Estimates from a network trained on simulations for possibly hypothetical materials (not simulated directly)

Formula	Space group	Case	Theory	Result
AlIrGe$_2$	P4$_2$/mnm, no. 136	-	ML-r²SCAN	saturation magnetic polarisation J$_s$ 0.018 T
Rh$_2$SrB$_2$	Fddd, no. 70	-	ML-r²SCAN	average phonon frequency 298 1/cm
Pt$_6$Ni$_6$La	Immm, no. 71	-	ML-r²SCAN	optical reflectivity R at 650 nm 62.9 %
ScAsS$_3$	R3m, no. 160	at 300 kelvin	ML-r2SCAN+rVV10	median mean free path Λ of thermal energy carriers 27.6 nm